Learned estimates of DFT results for real and hypothetical materials (not first-principles results)

Q: What does ML-r²SCAN give for YThMgGa2BN6 (space group P-1)?
A: The estimated energy gap is 2.31 eV.

Task: estimate the ML-RPBE result for YFeB14(211) (space group Imma).
Answer: Ead of H using RPBE -0.90 eV

Q: What does ML-r²SCAN give for In5Fe2 (space group Cmcm)?
A: The estimated energy gap is 0.00 eV.

Q: What does ML-r²SCAN give for the (001) surface of NiCaO2 (space group Pnma) (from the bulk band edges)?
A: The ionization potential (IP) is 5.30 eV.

Task: estimate the ML-r²SCAN result for Sr5Zn2 (space group C2/c).
Answer: bulk modulus B0 16.8 GPa

Task: estimate the ML-HSE result for TiTaF7 (space group P2_1).
Answer: estimated energy gap 1.96 eV

Q: What does ML-r2SCAN+rVV10 give for Cr(110) on C-ended WC(0001) (tungsten carbide structure) (remark: this method failed a lab check)?
A: The reversible work per unit area to separate the interface into two free surfaces is 6.59 J m-2.

Task: estimate the ML-r²SCAN result for Ra and Si on each other's sites in Na2RaSiO4 (space group I-42m) (charge: 0).
Answer: defect formation energy E_form of a closely spaced antisite pair 6.93 eV